Estimated by a model fitted to DFT

Calculations on the SiC (10−10) (4H type)–Cu (001) interface with surrogate r2SCAN+rVV10 (remark: this method failed its lab check) yield an interfacial work of separation of 2.93 J/m2.